Pt2Sn3 in contact with SiGe (100) / ML-r2SCAN with HSE06 band edges (remark: this method failed a lab check) / p-type Schottky barrier: 0.2 eV
Ti2Ga3 on Cd2SeTe(001) / ML-r2SCAN with HSE06 band edges (remark: this method failed a lab check) / p-type Schottky barrier: 1.1 eV